Approximate values from a learned model for possibly hypothetical materials (not calculations)

formula & theory & electron injection barrier [eV] \\
\hline
CuZn(110)/AlF$_3$(11$\bar{2}$0) interface & ML-r2SCAN+rVV10 with HSE06 band edges & 1.70 \\
NiAl(110) on LiCl(110) (rock salt structure) & ML-r2SCAN+rVV10 with HSE06 band edges & 4.11 \\
Ir(111)/Sr-terminated SrHfO$_3$(010) interface & ML-r2SCAN+rVV10 with HSE06 band edges & 2.98 \\
NiAl(110)/Ti-terminated PbTiO$_3$(100) interface & ML-r2SCAN+rVV10 with HSE06 band edges & 0.55 \\
CuPd(110)/ZnAl$_2$O$_4$(001) interface & ML-r2SCAN+rVV10 with HSE06 band edges & 2.87 \\
Ni(111)/Ta$_2$O$_5$(110) interface & ML-r2SCAN+rVV10 with HSE06 band edges & 1.87 \\
Al(111)/Ti-terminated CaTiO$_3$(010) interface & ML-r2SCAN+rVV10 with HSE06 band edges & 0.20 \\
Al(111)/YPO$_4$(100) interface & ML-r2SCAN+rVV10 with HSE06 band edges & 2.91 \\
In(101)/La-terminated La$_2$SiO$_5$(010) interface & ML-r2SCAN+rVV10 with HSE06 band edges & 2.13 \\
Cr(110)/MgCO$_3$(10$\bar{1}$4) interface & ML-r2SCAN+rVV10 with HSE06 band edges & 2.33 \\
Mo(110) on Li2SiO3(100) (lithium metasilicate structure) & ML-r2SCAN+rVV10 with HSE06 band edges & 2.54 \\
Pd(111)/Sc$_2$O$_3$(110) interface & ML-r2SCAN+rVV10 with HSE06 band edges & 2.98 \\
Cu3Au(111) on CaSnO3(001) (orthorhombic perovskite structure) & ML-r2SCAN+rVV10 with HSE06 band edges & 0.95 \\
Tl(0001)/corundum-structured In$_2$O$_3$(01$\bar{1}$2) interface & ML-r2SCAN+rVV10 with HSE06 band edges & -0.17 \\
K(110) on Sc2O3(110) (bixbyite structure) & ML-r2SCAN+rVV10 with HSE06 band edges & 1.18 \\
Ru(0001)/SnO$_2$(100) interface & ML-r2SCAN+rVV10 with HSE06 band edges & 0.06 \\
Rh(111)/YTaO$_4$($\bar{1}$11) interface & ML-r2SCAN+rVV10 with HSE06 band edges & 2.27 \\
Zn(0001)/ThO$_2$(110) interface & ML-r2SCAN+rVV10 with HSE06 band edges & 2.75 \\
W(110) on Sn-ended CaSnO3(010) (orthorhombic perovskite structure) & ML-r2SCAN+rVV10 with HSE06 band edges & 0.81 \\
Zr(0001)/Li$_2$CO$_3$(001) interface & ML-r2SCAN+rVV10 with HSE06 band edges & 2.41 \\
Fe(110)/LaOCl(001) interface & ML-r2SCAN+rVV10 with HSE06 band edges & 1.55 \\
Sb(0001)/La$_2$SiO$_5$($\bar{1}$01) interface & ML-r2SCAN+rVV10 with HSE06 band edges & 3.51 \\
Cd(0001)/ThO$_2$(111) interface & ML-r2SCAN+rVV10 with HSE06 band edges & 2.37 \\
Tl(0001) on Y2O3(110) (bixbyite structure) & ML-r2SCAN+rVV10 with HSE06 band edges & 2.30 \\
Tl(0001)/AlF$_3$(01$\bar{1}$2) interface & ML-r2SCAN+rVV10 with HSE06 band edges & 1.30 \\
Re(0001)/zinc blende-structured SiC(110) interface & ML-r2SCAN+rVV10 with HSE06 band edges & 0.61 \\
CuZn(110)/LaOCl(001) interface & ML-r2SCAN+rVV10 with HSE06 band edges & 2.13 \\
Ru(0001)/Y$_2$O$_3$(110) interface & ML-r2SCAN+rVV10 with HSE06 band edges & 2.41 \\
Be(0001) on Al2SiO5(101) (andalusite structure) & ML-r2SCAN+rVV10 with HSE06 band edges & 2.96 \\
Ir(111)/MgTiO$_3$(0001) interface & ML-r2SCAN+rVV10 with HSE06 band edges & 3.01 \\
Ag(001)/La$_2$SiO$_5$($\bar{1}$01) interface & ML-r2SCAN+rVV10 with HSE06 band edges & 2.81 \\